Ta₇C₃ in P6₃mc by ML-r²SCAN => rms Fermi velocity ⟨v_F²⟩^(1/2) 2.46 ×10⁵ m/s
Ba2ZnSiNi7Ge3W2 in P-4m2 by ML-r²SCAN => interband imaginary permittivity ε″ at 1.5 eV 22.7
V6TiN8 in Fm-3m by ML-GGA-PBEsol => Young's modulus E 467 GPa
Sb6MnGa2 in P-62m by ML-r²SCAN => formation energy with SOC -0.01 eV atom⁻¹